Within ML-r2SCAN+rVV10, AlB2-type YSi2(10-11)/Bi2GeTe4(0001) (remark: this method failed a lab check) is found to have an interfacial work of separation of 0.45 J m⁻².